# Learned estimates of DFT results for materials that may not exist

[ML-r2SCAN+rVV10] P2S3 (P-1), at 300 kelvin: isotopically pure lattice thermal conductivity = 2.43 W/(m K)
[an ML model of the study of adsorption in HSE06+D4 (starting from r2SCAN's structures)] Ga2GeO5(121) slab (Pnma): adsorption energy of F by HSE06+D4 = 1.34 eV
[ML-r2SCAN] bismuth scandium sulfide BiScS2 (C2/c), (111) surface plane: work function = 4.46 eV
[ML-r2SCAN+D3] amorphous Ge0.25Si0.12As0.25Te0.31Se0.07 (remark: a learned potential made the glass): formation energy = 0.05 eV/atom